Provenance: each value below was estimated by a machine-learned model emulating the named method, and none was calculated or measured. Some random noise has been added.

Using ML-estimated r2SCAN+rVV10, we find that the film-substrate work of separation (including relaxation, with the impurity remaining on the surface where it is more stable) for Tl(0001) on ZrC(001) (rock salt structure) with 1 ML of O trapped beneath the film (remark: this method has passed no lab check, and failed one on pairs that react) is 0.6 J/m2.
Method: ML-estimated r2SCAN; property: relaxed work of adhesion; structure: the Al(001)/rock salt-type MgO(001) boundary decorated with S at a dose of 1.4e15 cm^-2 (remark: not checked against measurements); value: 0.2 J/m².
Evaluating the relaxed work of separation for the Fe(110)/caesium chloride-type RuSi(110) junction incorporating F at a coverage of 0.17 ML (remark: this method has passed no lab check, and failed one on pairs that react) with ML-estimated r2SCAN+rVV10 gives 3.1 J/m2.
The short answer is that the ML-estimated r2SCAN+rVV10 work of separation (relaxed separated slabs minus the joined interface, per unit area, with the impurity on its preferred side) for the W(110)/TaN-ended Ta2N(10-11) (ε-Fe2N structure) junction incorporating Cl at 2.8 atoms per nm² (remark: this method has passed no lab check, and failed one on pairs that react) is 2.0 J/m².
The ML-estimated r2SCAN result for the work of separation (relaxed, with the impurity staying on whichever surface gives the lower energy) of the Rh(111)/La2SiO5(100) (X1 oxyorthosilicate structure) interface after the addition of 9.5e14 Mg atoms per square centimetre (remark: not checked against measurements) is 0.64 J/m².
In the ML-estimated r2SCAN description of the Mo(110)/tetragonal zirconia-type ZrO2(001) interface with 1/2 ML of F (remark: not checked against measurements), the film-substrate work of separation (including relaxation, with the impurity remaining on the surface where it is more stable) is 1.7 J/m².
Modelling an overlayer of Sn(100) on PdCoO2(01-12) (delafossite structure) with O at an areal density of 13.5 nm^-2 at the buried interface (remark: this method has passed no lab check, and failed one on pairs that react) with ML-estimated r2SCAN+rVV10, one finds that the film-substrate work of separation (including relaxation, with the impurity remaining on the surface where it is more stable) is 1.19 J/m2.
At the ML-estimated r2SCAN level, the relaxed separation work for the Ir(111)/fluorite-type CeO2(111) junction incorporating Cl at a dose of 1.0e15 cm^-2 (remark: not checked against measurements) is 0.11 J/m².
The ML-estimated r2SCAN relaxed work of separation (cost per unit area of detaching the film, with the impurity on the more favourable face) for Y(0001) on α-MoB-type MoB(112) with Mn at an areal density of 7.8 nm^-2 trapped beneath the film (remark: not checked against measurements) is about 3.3 J/m².
ML-estimated r2SCAN predicts the relaxed separation work (lower of the values for leaving the impurity on the film or on the substrate) for the Pd(001)/rhombohedral oxyfluoride-type YOF(0001) boundary decorated with 7.3 atoms of Mn per square nanometre (remark: not checked against measurements) to be 0.3 J/m2.
In this work, the impurity-modified work of separation for the Sb(0001)/Ta-ended Ta2N(0001) (ε-Fe2N structure) stack with B at a coverage of 2.22 ML between the layers (remark: this method has passed no lab check, and failed one on pairs that react) at the ML-estimated r2SCAN+rVV10 level is 1.3 J/m².
With exchange and correlation described by ML-estimated r2SCAN, the relaxed adhesion energy (work per area to split the interface, minimized over which surface keeps the impurity) for the CuPd(110)/spinel-type ZnGa2O4(001) boundary decorated with a sheet density of 4.3e14 O atoms per cm² (remark: not checked against measurements) is about 0.5 J/m².
The ML-estimated r2SCAN number for the film-substrate work of separation (including relaxation, with the impurity remaining on the surface where it is more stable) of Tl(0001) bonded to PtCoO2(11-20) (delafossite structure) with 9.2 atoms/nm² of S in between (remark: not checked against measurements) is 0.6 J/m2.
